Crystal; Space group; System; Theory; Remark; Result
BeHgTe₂; I-42d, No. 122; at a temperature of 300 K; ML-r2SCAN+rVV10; -; tunnelling percent of conductivity 5.5
Mg₂Pt₃Si₂; Pmc2₁, No. 26; -; ML-r2SCAN; -; interband ε2 (3 eV) 12.3
Ba₄Zn₁₂Ga₄Cu; P4/mmm, No. 123; -; ML-r2SCAN; -; resistivity times mean free path 21.5 ×10⁻¹⁶ Ω m²
Li₃WO₃F; Pmn2₁, No. 31; -; ML-r2SCAN; -; distance to the next conduction band 0.07 eV
Nb2Pt3Cu; P4mm; -; ML-r2SCAN; -; interband ε2 (1 eV) 32.7
non-crystalline Si₂C₉₈ (3.450 g/cm3); -; -; ML-r2SCAN+rVV10; "a learned potential made the glass; the potential biases the coordination"; mean coordination 4.0
PrMoPO; P4/nmm, No. 129; -; ML-r2SCAN; -; cohesive energy 5.98 eV/atom
KCs₂AcBi₂; P-1, No. 2; -; ML-r2SCAN+rVV10 shifted to the HSE06 gap; -; refractive index at 589 nm 3.27